Machine-learning estimates, not calculations

| Compound | Space group | System | Functional | Remark | Result |
|---|---|---|---|---|---|
| zinc-blende GaAs | F-43m | Ca_Ga-In_Ga complex | ML-predicted HSE06 | - | energy lowering upon pairing, Ca_Ga(-1) + In_Ga(0) → Ca_Ga–In_Ga(-1) -0.05 eV |
| Hf0.5Zr0.5O2 in hafnia's polar orthorhombic form, with Hf and Zr in alternate (001) planes | - | Al substituting for Zr paired with an As_O substitution | surrogate HSE06 | - | charge-conserving binding energy for Al_Zr(-1) + As_O(+7) → Al_Zr–As_O(+6) 3.42 eV |
| zinc-blende ZnS | - | complex of Ca at a Zn site and Na substituting for Zn | ML-estimated HSE06 | shallow levels aren't counted | position of the 0/-1 level above the VBM 0.17 eV |
| wurtzite BeO | P63mc | V_Be-C_i pair | surrogate HSE06 | shallow levels aren't counted | -1/-2 ionization level above the VBM 6.34 eV |